* LaMo/amorphous HfO₂ interface: ML-DFT-r2SCAN (remark: a learned potential made the glass) unrelaxed work of separation 2.84 J/m²
* InP (110) [F4̄3m]/Ge (110) [Fd3̄m] heterojunction, lattice match 2: ML-r2SCAN+rVV10 with HSE06 band edges valence-band edge of InP above that of Ge -1.06 eV
* KLiTl₂F₈ in I4̄, tetragonal: ML-DFT-HSE06 predicted E_gap 4.47 eV
* junction between BaTiO₃ and BaZrO₃ grown on SrZr₀.₂₅Hf₀.₇₅O₃(001): an ML model of a dielectric-dependent hybrid+SOC (remark: this method failed a lab check) conduction-band edge of BaZrO₃ above that of BaTiO₃ 1.54 eV
* zinc metasilicate in R3̄, rhombohedral: ML-DFT-r2SCAN electronic part of the relative permittivity (ε_el) 3.53
* SrV2S6 in P21/c, V and Sr on each other's sites, charge: 0: ML-DFT-r2SCAN energy required to interchange two atoms on nearby lattice sites 2.78 eV
* SrMoO4 in P21/c, Na on Sr's site, in the growth that favours it most: ML-r2SCAN with HSE06 band edges (remark: further charges may be stable) E_form (E_F at midgap) 0.55 eV
* Mo₃AlGe₃Si₂ in P1, triclinic: ML-DFT-r2SCAN modulus of elasticity in shear 138 GPa